{"compound": "As5 Cd1 Cl1 O15 Rb4", "space_group": "P4", "method": "ML-r2SCAN", "estimated dE_g/d ln V [eV]": -1.44}
{"compound": "Ag2 Ca1 Se4 Sn1", "space_group": "Ama2", "method": "ML-r2SCAN+rVV10", "estimated dE_g/d ln V [eV]": -0.08}
{"compound": "PbTa2O6", "space_group": "C2/m", "method": "ML-r2SCAN", "estimated dE_g/d ln V [eV]": 2.99}
{"compound": "Ga1 S2", "space_group": "Pm", "method": "ML-r2SCAN+rVV10", "estimated dE_g/d ln V [eV]": -1.27}
{"compound": "K6 Mo1 O6", "space_group": "R3̄", "method": "ML-r2SCAN", "estimated dE_g/d ln V [eV]": -1.86}
{"compound": "As1 Fe1 Sb1", "space_group": "P2₁/c", "method": "ML-r2SCAN", "estimated dE_g/d ln V [eV]": -0.44}
{"compound": "Cu1 F4 Zn1", "space_group": "I4̄", "method": "ML-r2SCAN", "estimated dE_g/d ln V [eV]": 0.84}
{"compound": "BaN2F2", "space_group": "C2/m", "method": "ML-r2SCAN+rVV10", "estimated dE_g/d ln V [eV]": 0.25}
{"compound": "C₁₈H₃₂Cl₂N₂O₄", "space_group": "P1̄", "method": "ML-r2SCAN+rVV10", "estimated dE_g/d ln V [eV]": 0.40}
{"compound": "C₁₀H₁₁TiO₃", "space_group": "P2₁/m", "method": "ML-r2SCAN+rVV10", "estimated dE_g/d ln V [eV]": 0.46}
{"compound": "Al9 B2 O18 Ru1", "space_group": "P1", "method": "ML-r2SCAN+U", "estimated dE_g/d ln V [eV]": 0.15}
{"compound": "Mg2 Mo1 O4", "space_group": "Fd3̄m", "method": "ML-r2SCAN", "estimated dE_g/d ln V [eV]": 0.63}
{"compound": "C12H10N2Ir2", "space_group": "P21", "method": "ML-r2SCAN+rVV10", "estimated dE_g/d ln V [eV]": 0.42}
{"compound": "rhenium tetrabromide", "space_group": "P2/c", "method": "ML-r2SCAN+rVV10", "estimated dE_g/d ln V [eV]": 0.99}
{"compound": "CdNi2F6", "space_group": "P42/mnm", "method": "ML-r2SCAN+U", "estimated dE_g/d ln V [eV]": -1.28}
{"compound": "C₇H₇Cl₂NO₂Se", "space_group": "P1̄", "method": "ML-r2SCAN+rVV10", "estimated dE_g/d ln V [eV]": 1.22}
{"compound": "Ba1 Se4 Zn3", "space_group": "P4̄3m", "method": "ML-r2SCAN", "estimated dE_g/d ln V [eV]": -2.32}
{"compound": "Ni1 O2 Rb2", "space_group": "I4/mmm", "method": "ML-r2SCAN", "estimated dE_g/d ln V [eV]": 0.50}
{"compound": "C10H20MoN2O2", "space_group": "P-1", "method": "ML-r2SCAN+rVV10", "estimated dE_g/d ln V [eV]": 0.24}
{"compound": "palladium(II) selenide", "space_group": "P4₂/m", "method": "ML-r2SCAN", "estimated dE_g/d ln V [eV]": -0.14}
{"compound": "La2ThSe5", "space_group": "Pnma", "method": "ML-r2SCAN", "estimated dE_g/d ln V [eV]": 1.66}
{"compound": "La4 O12 Zr3", "space_group": "P1̄", "method": "ML-r2SCAN", "estimated dE_g/d ln V [eV]": -1.12}
{"compound": "Sr3MgMn2O8", "space_group": "P4mm", "method": "ML-r2SCAN+U", "estimated dE_g/d ln V [eV]": -4.00}
{"compound": "La2 O6 Sr1 Zn2", "space_group": "Pccn", "method": "ML-r2SCAN", "estimated dE_g/d ln V [eV]": -0.51}
{"compound": "Eu1 Ga1 O7 Si2", "space_group": "P2₁/c", "method": "ML-r2SCAN", "estimated dE_g/d ln V [eV]": -2.69}
{"compound": "Ag3 As1 Ca2 O6", "space_group": "C2/m", "method": "ML-r2SCAN", "estimated dE_g/d ln V [eV]": -2.44}
{"compound": "F6 Fr2 Ti1", "space_group": "P6₃mc", "method": "ML-r2SCAN", "estimated dE_g/d ln V [eV]": -0.13}
{"compound": "Ca1 O6 Ti2 Zn1", "space_group": "C2/c", "method": "ML-r2SCAN+rVV10", "estimated dE_g/d ln V [eV]": 0.65}
{"compound": "Ga1 N3 Sr3", "space_group": "P6₃/m", "method": "ML-r2SCAN", "estimated dE_g/d ln V [eV]": -1.67}
{"compound": "Cl9 I1 O6 Sb1 Tl15", "space_group": "I4/mcm", "method": "ML-r2SCAN+rVV10", "estimated dE_g/d ln V [eV]": 3.05}
{"compound": "PtAl2Cr3O8", "space_group": "Cm", "method": "ML-r2SCAN+U", "estimated dE_g/d ln V [eV]": -1.84}
{"compound": "Ag2 Sc2 Se3 Te1", "space_group": "Cm", "method": "ML-r2SCAN+rVV10", "estimated dE_g/d ln V [eV]": 1.75}